Surrogate-model predictions

Si2N2O (space group Cmc21), As on O's site next to Ge on Si's site
functional: estimated HSE06
pairing energy (neutral defects, positive if bound): 0.53 eV

wurtzite GaN (space group P63mc), Al on Ga's site next to Y on Ga's site
functional: ML-estimated HSE06
pairing energy (Al<sub>Ga</sub>[0] + Y<sub>Ga</sub>[0] → (Al<sub>Ga</sub>-Y<sub>Ga</sub>)[0], positive if bound): 0.03 eV

baddeleyite (zirconium(IV) oxide), nearest-neighbor Mn<sub>Zr</sub>–Cu<sub>i</sub> pair
functional: surrogate HSE06
pairing energy (Mn<sub>Zr</sub>[0] + Cu<sub>i</sub>[2+] → (Mn<sub>Zr</sub>-Cu<sub>i</sub>)[2+], positive if bound): 0.52 eV

bixbyite In2O3 (space group Ia-3), C on O's site next to interstitial Co
functional: surrogate HSE06
pairing energy (C<sub>O</sub>[4+] + Co<sub>i</sub>[+] → (C<sub>O</sub>-Co<sub>i</sub>)[5+], positive if bound): -1.49 eV

zircon-type hafnium(IV) silicate, nearest-neighbor In<sub>Hf</sub>–Sn<sub>Hf</sub> pair
functional: ML-HSE06
pairing energy (In<sub>Hf</sub>[-] + Sn<sub>Hf</sub>[0] → (In<sub>Hf</sub>-Sn<sub>Hf</sub>)[-], positive if bound): -0.01 eV

monoclinic InGaZnO<sub>4</sub> (indium gallium zinc oxide) (space group No. 10), nearest-neighbor Si<sub>Ga</sub>–V<sub>Ga</sub> pair, ordered alloy phase
functional: ML-estimated HSE06
pairing energy (Fermi energy at the valence band edge, positive if bound): 0.59 eV

C (space group Fd-3m), Zn on C's site next to interstitial Li
functional: ML-estimated HSE06
pairing energy (Zn<sub>C</sub>[0] + Li<sub>i</sub>[+] → (Zn<sub>C</sub>-Li<sub>i</sub>)[+], positive if bound): 2.15 eV

cubic yttrium sesquioxide, nearest-neighbor Al<sub>Y</sub>–Mg<sub>Y</sub> pair
functional: estimated HSE06
pairing energy (Al<sub>Y</sub>[-] + Mg<sub>Y</sub>[-] → (Al<sub>Y</sub>-Mg<sub>Y</sub>)[2-], positive if bound): -0.03 eV

diamond-cubic germanium (space group No. 227), nearest-neighbor N<sub>Ge</sub>–F<sub>i</sub> pair
functional: ML-estimated HSE06
pairing energy (Fermi energy at mid-gap, positive if bound): 1.06 eV

4H-carborundum, nearest-neighbor Ge<sub>C</sub>–C<sub>i</sub> pair
functional: ML-estimated HSE06
pairing energy (neutral defects, positive if bound): 0.38 eV

elemental silicon-I, nearest-neighbor Ni<sub>i</sub>–Si<sub>i</sub> pair
functional: ML-HSE06
pairing energy (Ni<sub>i</sub>[0] + Si<sub>i</sub>[2+] → (Ni<sub>i</sub>-Si<sub>i</sub>)[2+], positive if bound): 0.45 eV

alpha-Al2O3 (space group R-3c), Mo on Al's site next to Nb on Al's site
functional: surrogate HSE06
pairing energy (Mo<sub>Al</sub>[2+] + Nb<sub>Al</sub>[2+] → (Mo<sub>Al</sub>-Nb<sub>Al</sub>)[4+], positive if bound): -1.49 eV

B1 magnesium monoxide, nearest-neighbor Se<sub>O</sub>–Cl<sub>i</sub> pair
functional: estimated HSE06
pairing energy (Se<sub>O</sub>[+] + Cl<sub>i</sub>[+] → (Se<sub>O</sub>-Cl<sub>i</sub>)[2+], positive if bound): 0.29 eV

baddeleyite-type hafnium(IV) oxide, nearest-neighbor N<sub>i</sub>–N<sub>i</sub> pair
functional: ML-estimated HSE06
pairing energy (N<sub>i</sub>[-] + N<sub>i</sub>[-] → (N<sub>i</sub>-N<sub>i</sub>)[2-], positive if bound): 0.64 eV

monoclinic gallium sesquioxide, nearest-neighbor Si<sub>O</sub>–Cu<sub>i</sub> pair
functional: ML-predicted HSE06
pairing energy (Si<sub>O</sub>[0] + Cu<sub>i</sub>[+] → (Si<sub>O</sub>-Cu<sub>i</sub>)[+], positive if bound): 0.75 eV

alpha-quartz GeO2 (space group P3121), vacancy of Ge next to interstitial O
functional: ML-predicted HSE06
pairing energy (V<sub>Ge</sub>[2-] + O<sub>i</sub>[2-] → (V<sub>Ge</sub>-O<sub>i</sub>)[4-], positive if bound): -0.4 eV

w-aluminium nitride, nearest-neighbor As<sub>Al</sub>–C<sub>N</sub> pair
functional: ML-HSE06
pairing energy (As<sub>Al</sub>[2+] + C<sub>N</sub>[-] → (As<sub>Al</sub>-C<sub>N</sub>)[+], positive if bound): 2.54 eV

monoclinic HfZrO<sub>4</sub> (hafnium zirconate) (space group No. 7), nearest-neighbor Al<sub>Zr</sub>–In<sub>Zr</sub> pair, ordered alloy phase
functional: ML-predicted HSE06
pairing energy (Al<sub>Zr</sub>[-] + In<sub>Zr</sub>[-] → (Al<sub>Zr</sub>-In<sub>Zr</sub>)[2-], positive if bound): 0.03 eV

wurtzite zinc monoxide (space group No. 186), nearest-neighbor C<sub>O</sub>–F<sub>i</sub> pair
functional: ML-HSE06
pairing energy (C<sub>O</sub>[0] + F<sub>i</sub>[-] → (C<sub>O</sub>-F<sub>i</sub>)[-], positive if bound): 0.53 eV

molybdenite (moly disulfide) (space group No. 194), nearest-neighbor Al<sub>Mo</sub>–Nb<sub>Mo</sub> pair
functional: surrogate HSE06
pairing energy (Al<sub>Mo</sub>[-] + Nb<sub>Mo</sub>[-] → (Al<sub>Mo</sub>-Nb<sub>Mo</sub>)[2-], positive if bound): -0.44 eV

β-trisilicon tetranitride, nearest-neighbor In<sub>Si</sub>–Zr<sub>Si</sub> pair
functional: estimated HSE06
pairing energy (In<sub>Si</sub>[-] + Zr<sub>Si</sub>[2-] → (In<sub>Si</sub>-Zr<sub>Si</sub>)[3-], positive if bound): -0.84 eV

B3 aluminium arsenide, nearest-neighbor Mg<sub>Al</sub>–N<sub>i</sub> pair
functional: estimated HSE06
pairing energy (Mg<sub>Al</sub>[-] + N<sub>i</sub>[-] → (Mg<sub>Al</sub>-N<sub>i</sub>)[2-], positive if bound): -0.29 eV

alpha-quartz SiO2 (space group P3221), Al on Si's site next to As on O's site
functional: ML-predicted HSE06
pairing energy (Al<sub>Si</sub>[-] + As<sub>O</sub>[-] → (Al<sub>Si</sub>-As<sub>O</sub>)[2-], positive if bound): -1.19 eV

hexagonal lanthanum sesquioxide (space group No. 164), nearest-neighbor Fe<sub>La</sub>–Hf<sub>La</sub> pair
functional: ML-HSE06
pairing energy (Fe<sub>La</sub>[3-] + Hf<sub>La</sub>[-] → (Fe<sub>La</sub>-Hf<sub>La</sub>)[4-], positive if bound): 0.28 eV